{"formula": "CuInSiS₄", "sg": "I4̄", "case": "N_S, in the growth limit that most favours this defect", "xc": "ML-r²SCAN with HSE06 band edges", "remark": "further charges may be stable", "defect formation energy E^f for a mid-gap Fermi level [eV]": 2.4}
{"formula": "CaBi₂HfO₆", "sg": "R3", "case": "La_Ca, in the growth limit that most favours this defect", "xc": "ML-r²SCAN with HSE06 band edges", "remark": "further charges may be stable", "defect formation energy E^f for a mid-gap Fermi level [eV]": 0.3}
{"formula": "Sr₂O(CN₂)", "sg": "R3̄m", "case": "Li_Sr, in the growth limit that most favours this defect", "xc": "ML-r²SCAN with HSE06 band edges", "remark": "further charges may be stable", "defect formation energy E^f for a mid-gap Fermi level [eV]": 1.2}
{"formula": "In₃CuSnS₇", "sg": "P6₃", "case": "v_S, in the growth limit that most favours this defect", "xc": "ML-r²SCAN with HSE06 band edges", "remark": "further charges may be stable", "defect formation energy E^f for a mid-gap Fermi level [eV]": 0.9}
{"formula": "YAlO₃", "sg": "R3̄", "case": "v_Y", "xc": "an ML model of the study of a defect (r²SCAN, against HSE06's band edges, with one trapped carrier's self-interaction removed)", "remark": "further charges may be stable", "mid-gap defect formation energy in the most favourable chemical-potential limit [eV]": -0.1}
{"formula": "ordered CdTe₀.₅Se₀.₅", "sg": "Pna2₁", "case": "Seᵢ, in the growth limit that most favours this defect", "xc": "ML-r²SCAN+rVV10 with HSE06 band edges", "remark": "further charges may be stable", "defect formation energy E^f for a mid-gap Fermi level [eV]": 1.6}
{"formula": "SrCa₄P₈", "sg": "C2/m", "case": "C_P, in the growth limit that most favours this defect", "xc": "ML-r²SCAN with HSE06 band edges", "remark": "further charges may be stable", "defect formation energy E^f for a mid-gap Fermi level [eV]": 2.9}
{"formula": "SiBO3", "sg": "R3", "case": "Si vacancy, in the growth that favours it most", "xc": "ML-r²SCAN with HSE06 band edges", "remark": "further charges may be stable", "defect formation energy E^f for a mid-gap Fermi level [eV]": 4.3}
{"formula": "Sr2Al2O5", "sg": "Ima2", "case": "Ca on Sr's site, in the growth that favours it most", "xc": "ML-r²SCAN with HSE06 band edges", "remark": "further charges may be stable", "defect formation energy E^f for a mid-gap Fermi level [eV]": 0.1}
{"formula": "AlSiO₃", "sg": "P3̄1m", "case": "Cl_O, in the growth limit that most favours this defect", "xc": "ML-r²SCAN with HSE06 band edges", "remark": "further charges may be stable", "defect formation energy E^f for a mid-gap Fermi level [eV]": 2.5}
{"formula": "K4GeO4", "sg": "P21/c", "case": "interstitial K, in the growth that favours it most", "xc": "ML-r²SCAN with HSE06 band edges", "remark": "further charges may be stable", "defect formation energy E^f for a mid-gap Fermi level [eV]": 0.0}
{"formula": "Li₂BeSiS₄", "sg": "I4̄2m", "case": "Al_Si, in the growth limit that most favours this defect", "xc": "ML-r²SCAN with HSE06 band edges", "remark": "further charges may be stable", "defect formation energy E^f for a mid-gap Fermi level [eV]": 0.0}
{"formula": "NaSiBO₄", "sg": "P2₁/c", "case": "v_Si, in the growth limit that most favours this defect", "xc": "ML-r²SCAN with HSE06 band edges", "remark": "further charges may be stable", "defect formation energy E^f for a mid-gap Fermi level [eV]": 4.9}
{"formula": "SrCoMnN₂", "sg": "Cc", "case": "C_N", "xc": "an ML model of the study of a defect (r²SCAN, against HSE06's band edges)", "remark": "further charges may be stable", "mid-gap defect formation energy in the most favourable chemical-potential limit [eV]": 1.7}
{"formula": "Ga₂SbSe₄", "sg": "P4/nnc", "case": "F_Se, in the growth limit that most favours this defect", "xc": "ML-r²SCAN+rVV10 with HSE06 band edges", "remark": "further charges may be stable", "defect formation energy E^f for a mid-gap Fermi level [eV]": 1.3}
{"formula": "Be₃CdSe₄", "sg": "P4̄m2", "case": "v_Cd, in the growth limit that most favours this defect", "xc": "ML-r²SCAN+rVV10 with HSE06 band edges", "remark": "further charges may be stable", "defect formation energy E^f for a mid-gap Fermi level [eV]": 0.0}
{"formula": "ordered CuAlSe₁.₅S₀.₅", "sg": "C2", "case": "As_Se", "xc": "an ML model of the study of a defect (r²SCAN, against HSE06's band edges)", "remark": "further charges may be stable", "mid-gap defect formation energy in the most favourable chemical-potential limit [eV]": 0.6}
{"formula": "CaF2", "sg": "Pnma", "case": "Rh on Ca's site, in the growth that favours it most", "xc": "ML-r²SCAN with HSE06 band edges", "remark": "further charges may be stable", "defect formation energy E^f for a mid-gap Fermi level [eV]": 1.3}
{"formula": "BaSrAg2Te2F2", "sg": "P4mm", "case": "Li on Sr's site, in the growth that favours it most", "xc": "ML-r²SCAN with HSE06 band edges", "remark": "further charges may be stable", "defect formation energy E^f for a mid-gap Fermi level [eV]": 0.3}
{"formula": "cubic Sr₂MgWO₆", "case": "v_Sr, in the growth limit that most favours this defect", "xc": "ML-r²SCAN with HSE06 band edges", "remark": "further charges may be stable", "defect formation energy E^f for a mid-gap Fermi level [eV]": 1.3}
{"formula": "InGa2As3", "sg": "I-4m2", "case": "interstitial In, in the growth that favours it most", "xc": "ML-r²SCAN+rVV10 with HSE06 band edges", "remark": "further charges may be stable", "defect formation energy E^f for a mid-gap Fermi level [eV]": 2.7}
{"formula": "Mg2Zr3O8", "sg": "P63mc", "case": "interstitial Zr, in the growth that favours it most", "xc": "ML-r²SCAN with HSE06 band edges", "remark": "further charges may be stable", "defect formation energy E^f for a mid-gap Fermi level [eV]": -2.7}
{"formula": "Sr3Al3Ge2SbO14", "sg": "P321", "case": "V on Sb's site, in the growth that favours it most", "xc": "ML-r²SCAN with HSE06 band edges", "remark": "further charges may be stable", "defect formation energy E^f for a mid-gap Fermi level [eV]": 0.9}
{"formula": "Sr2TaN3", "sg": "C2/c", "case": "Ti on Ta's site, in the growth that favours it most", "xc": "ML-r²SCAN with HSE06 band edges", "remark": "further charges may be stable", "defect formation energy E^f for a mid-gap Fermi level [eV]": 0.3}